Compound & Symmetry & Functional & Remark & Maximum zone-center phonon frequency (no LO-TO splitting) [cm-1] \\
\hline
orthorhombic HfTaSi & Pnma & ML-r2SCAN & without LO-TO splitting & 382 \\
trigonal Gd2BeAl4VNiO13 & P3m1 & ML-r2SCAN+U & without LO-TO splitting & 886 \\
orthorhombic CaInGaO4 & Pnma & ML-r2SCAN & without LO-TO splitting & 697 \\
monoclinic BaBe(PO4)F & Cc & ML-r2SCAN & without LO-TO splitting & 1145 \\
Na2ZnSnS4 & I-42m & ML-r2SCAN+rVV10 & without LO-TO splitting & 352 \\
tetragonal Cs4GdBe3H3O8 & I-4 & ML-r2SCAN & without LO-TO splitting & 2936 \\
rhombohedral Sr2Nb6O15(TeO3)2 & R32 & ML-r2SCAN & without LO-TO splitting & 922 \\
monoclinic Mg4Ti5Cr25Pd6 & C2/m & ML-r2SCAN & without LO-TO splitting & 351 \\
monoclinic Na6Ho2Nb2Te2O9 & P2/c & ML-r2SCAN & without LO-TO splitting & 788 \\
rhombohedral KTmS2 & R-3m & ML-r2SCAN+rVV10 & without LO-TO splitting & 284 \\
tetragonal Sr5Cu2O8 & I4/mmm & ML-r2SCAN & without LO-TO splitting & 590 \\
monoclinic AlV2O6·4H2O & C2/c & ML-r2SCAN+U & without LO-TO splitting & 3721 \\
orthorhombic Sr2In2O5 & Ima2 & ML-r2SCANh & without LO-TO splitting & 676 \\
monoclinic BaV(PO4)2 & C2 & ML-r2SCAN+U & without LO-TO splitting & 1174 \\
rhombohedral Ca2S3 & R-3m & ML-r2SCAN+rVV10 & without LO-TO splitting & 391 \\
tetragonal Cd5TeSe4 & I-4 & ML-r2SCAN+rVV10 & without LO-TO splitting & 189 \\
Sn5GaSe8 & F-43m & ML-r2SCAN & without LO-TO splitting & 212 \\
tetragonal BaMg2V2O8 & I41cd & ML-r2SCAN & without LO-TO splitting & 936 \\
orthorhombic AgBe2F5 & Cmcm & ML-r2SCAN0 & without LO-TO splitting & 946 \\
tetragonal K2Na4Co2O5 & P42/mnm & ML-r2SCAN+U & without LO-TO splitting & 682 \\
trigonal Hf2AlGa4AsO14 & P-3 & ML-r2SCAN & without LO-TO splitting & 808 \\
PbO & Pmn21 & ML-r2SCAN+rVV10 & without LO-TO splitting & 448 \\
tetragonal magnesium tin nitride (MgSnN2) & I-42d & ML-r2SCAN+rVV10 & without LO-TO splitting & 659 \\
Ca4CoN4 & I4/m & ML-r2SCAN & without LO-TO splitting & 716 \\
BiZr2F11 & Ibam & ML-r2SCAN & without LO-TO splitting & 640 \\
monoclinic K2PF7 & C2/c & ML-r2SCAN & without LO-TO splitting & 892 \\
Ce(AsO4)Br & P4/m & ML-r2SCAN & without LO-TO splitting & 866 \\
tetragonal Sr2MoO5 & I4cm & ML-r2SCAN & without LO-TO splitting & 914 \\
cubic Sr2TiTaO6 & Fm-3m & ML-r2SCAN & without LO-TO splitting & 808 \\
rhombohedral FeBi(BO3)2 & R-3 & ML-PBEsol+U & without LO-TO splitting & 1191 \\
cubic Nb4Ru2C & Fd-3m & ML-r2SCAN & without LO-TO splitting & 587 \\
tetragonal BaSr2Ta13PtO39 & I4/mmm & ML-r2SCAN & without LO-TO splitting & 944 \\